Estimated by a model fitted to DFT

1. bixbyite In2O3, (La_In + Ge_In) complex: ML-HSE06 E_b (positive means attraction) for (Ge_In–La_In)⁺² from Ge_In⁺¹ + La_In⁺¹ 0.11 eV
2. cubic GaP, (C_i + Hf_Ga) complex: ML-estimated HSE06 (remark: shallow levels aren't counted) (0/-1) CTL below the CBM 0.97 eV
3. Ge-I, (Ni_i + Cl_i) complex: ML-HSE06 E_b (positive means attraction) for (Cl_i–Ni_i)⁰ from Cl_i⁰ + Ni_i⁰ 0.28 eV
4. monoclinic HfO2 (P2_1/c), (Ti_Hf + Ta_Hf) complex: ML-estimated HSE06 E_b (positive means attraction) for (Ta_Hf–Ti_Hf)⁰ from Ta_Hf⁺¹ + Ti_Hf⁻¹ 0.34 eV
5. rhombohedral LaAlO3 (R-3c), Mg on La's site next to Si on O's site: ML-predicted HSE06 E_b (positive means attraction) for (Mg_La–Si_O)⁻² from Mg_La⁻¹ + Si_O⁻¹ 0.65 eV
6. beta-Si3N4, (H_i + Zr_Si) complex: surrogate HSE06 E_b (positive means attraction) for E_F at midgap 0.31 eV
7. 4H-SiC (P6_3mc), (Sc_Si + Cl_C) complex: estimated HSE06 E_b (positive means attraction) for (Cl_C–Sc_Si)⁻¹ from Cl_C⁰ + Sc_Si⁻¹ 1.08 eV
8. anatase TiO2 (I41/amd), Ga on O's site next to interstitial K: ML-estimated HSE06 (remark: shallow levels aren't counted) (+4/+1) CTL above the VBM 2.74 eV
9. zincblende GaSb, migration of the Ca_Ga–V_Ga pair, q = +2: surrogate r2SCAN migration barrier 1.81 eV
10. α-quartz GeO2, diffusion of interstitial Mn, q = +3: estimated HSE06 migration barrier 0.35 eV
11. zincblende InP, diffusion of interstitial vanadium, q = +3: ML-r2SCAN migration barrier 1.38 eV
12. alpha-Al2O3, (C_i + S_O) complex: ML-estimated HSE06 E_b (positive means attraction) for (S_O–C_i)⁻² from S_O⁰ + C_i⁻² 0.49 eV
13. cubic Y2O3 (Ia-3), (Sn_Y + Hf_Y) complex: surrogate HSE06 E_b (positive means attraction) for (Hf_Y–Sn_Y)⁺² from Hf_Y⁺¹ + Sn_Y⁺¹ -0.07 eV
14. 2H-MoS2 (P6_3/mmc), (V_Mo + Nb_Mo) complex: estimated HSE06 E_b (positive means attraction) for neutral pair from neutral constituents 0.34 eV
15. YOF (R-3m), Cd migration by the interstitial mechanism, rhombohedral, charge +2: surrogate r2SCAN migration barrier 1.65 eV
16. wurtzite GaN (P6_3mc), (V_Ga + Hf_Ga) complex: estimated HSE06 (remark: shallow levels aren't counted) (+1/0) CTL above the VBM 0.79 eV
17. zircon-type ZrSiO4, diffusion of interstitial Ge, q = 0: ML-predicted r2SCAN migration barrier 0.44 eV
18. alpha-SnO, (Si_O + Ga_Sn) complex: estimated HSE06 (remark: shallow levels aren't counted) (+5/+3) CTL above the VBM 0.01 eV
19. 2H-WS2 (P63/mmc), Mo on W's site next to Sb on W's site: surrogate HSE06 E_b (positive means attraction) for E_F at the VBM -0.16 eV
20. InGaZnO4 (P2/m), Cd on In's site next to Li on Ga's site, an ordered alloy: surrogate HSE06 E_b (positive means attraction) for neutral pair from neutral constituents 0.53 eV
21. rocksalt ZrN, diffusion of interstitial B: ML-predicted r2SCAN migration barrier 1.67 eV
22. monoclinic Ga2O3, (Ti_Ga + Sc_Ga) complex: estimated HSE06 E_b (positive means attraction) for E_F at the CBM 0.05 eV
23. α-quartz SiO2, (H_i + Cu_Si) complex: ML-estimated HSE06 E_b (positive means attraction) for (Cu_Si–H_i)⁺¹ from Cu_Si⁰ + H_i⁺¹ 1.32 eV
24. CaF2 (Fm-3m), (Re_Ca + Ge_Ca) complex: ML-estimated HSE06 E_b (positive means attraction) for neutral pair from neutral constituents 1.04 eV
25. HfZrO4 (Pc), Zn on Hf's site next to interstitial Li, an ordered alloy: estimated HSE06 (remark: shallow levels aren't counted) (0/-1) CTL above the VBM 0.95 eV
26. diamond cubic Si (Fd-3m), complex formed by O at an interstitial site and vanadium at a substitutional site: estimated HSE06 (remark: shallow levels aren't counted) (+1/0) CTL above the VBM 0.7 eV
27. 2H-AlN, (Re_Al + La_Al) complex: ML-predicted HSE06 (remark: shallow levels aren't counted) (+1/0) CTL above the VBM 3.3 eV
28. monoclinic ZrO2 (P2_1/c), (Zr_i + F_O) complex: ML-HSE06 (remark: shallow levels aren't counted) (+1/0) CTL above the VBM 4.58 eV
29. diamond (C), (Sn_C + Au_C) complex: ML-estimated HSE06 E_b (positive means attraction) for neutral pair from neutral constituents 2.8 eV
30. zircon-type HfSiO4, (C_i + Br_O) complex: ML-HSE06 E_b (positive means attraction) for (Br_O–C_i)⁻¹ from Br_O⁺¹ + C_i⁻² 1.84 eV
31. tetragonal TiSrO3 (I4/mcm), (Co_i + Fe_Ti) complex: surrogate HSE06 (remark: shallow levels aren't counted) (+1/0) CTL above the VBM 2.28 eV
32. zincblende SiGe (F-43m), (V_Ge + K_Ge) complex, long-range-ordered alloy: ML-HSE06 E_b (positive means attraction) for (K_Ge–V_Ge)⁺¹ from K_Ge⁺¹ + V_Ge⁰ 2.37 eV